Compound, Symmetry, Theory, Average electron effective mass [m₀]
tetragonal MoTa2O6, P4_2/mnm, ML-r²SCAN+U+rVV10, 1.2
Ba3CaSi2, C2/c, ML-r²SCAN, 0.4
monoclinic Co3RbO6, C2/m, ML-r²SCAN+U, 9
monoclinic MnRb3Cl6, P2_1/c, ML-r²SCAN+U+rVV10, 10
RbTb(SO4)2, P21/m, ML-r²SCAN, 3
triclinic Cs2As2O5, P1, ML-r²SCAN, 1.6
orthorhombic Ni2O5I, Pnnm, ML-r²SCAN+U, 3
C6H7ClN2O3, P21/c, ML-r²SCAN+rVV10, 6
triclinic C30H34N8O8, P-1, ML-r²SCAN+rVV10, 10
orthorhombic ordered Sr0.25Ca0.75Se, Cmmm, ML-r²SCAN+rVV10, 0.4
rhombohedral Hg2Cu6CdGe3Te6S6, R3, ML-r²SCAN, 0.10
trigonal CdI2, P3m1, ML-r²SCAN+rVV10, 0.5